ML estimates for known or invented materials (not first-principles results)

Calculations on Ga(010) on LiCl(110) (rock salt structure) with ML-r2SCAN+rVV10 with HSE06 band edges yield an electron barrier height of 4.01 eV.
Calculations on the trigonal boria-structured B2O3(01−11)–Rh(111) interface with ML-r2SCAN+rVV10 with HSE06 band edges yield an electron barrier height of 3.61 eV.
With ML-r2SCAN+rVV10 with HSE06 band edges, we obtain for Co(0001) on K-ended KMgF3(001) (cubic perovskite structure) an electron barrier height of 5.70 eV.
With ML-r2SCAN+rVV10 with HSE06 band edges, we obtain for the scheelite-structured HfGeO4(001)–Co(0001) interface an electron barrier height of 2.08 eV.